Predictions of a model fitted to DFT for materials that may not exist (not first-principles results).

Crystal, Symmetry, Case, Theory, Result
Cs₂Hf₂Na₈O₉, No. 15, -, ML-r2SCAN+rVV10, hole mass 12 m_e
BeF₄KNa, No. 11, -, ML-r2SCAN+rVV10, hole mass 6 m_e
Be₅C₁₀Li₂Si₁₁, No. 143, -, ML-r2SCAN, hole mass 0.6 m_e
Cl₆KRb₂Tl, No. 14, carriers: both, "ML-HSE06 with spin-orbit coupling where it matters, averaged at 300 K", mean hole mass in HSE06 12 mₑ
AgLiZnP2O7, C2221, -, ML-r2SCAN, hole mass 7 m_e
B₄HgSb₄Te, No. 160, -, ML-r2SCAN+rVV10, hole mass 0.3 m_e
BeCs₂H₄O₆, No. 139, -, ML-r2SCAN, hole mass 9 m_e
MgOPY, No. 166, -, ML-r2SCAN, hole mass 0.7 m_e
CoCrO₃, No. 2, -, ML-r2SCAN+U, hole mass 6 m_e
ZrO2(CO2), C2, -, ML-r2SCAN+rVV10, hole mass 2.6 m_e
HfLi₈Sb₄, No. 227, -, ML-r2SCAN+rVV10, hole mass 0.5 m_e
As₂Ca₁₁Na₃Sb₇Sr, No. 81, -, ML-r2SCAN+rVV10, hole mass 0.7 m_e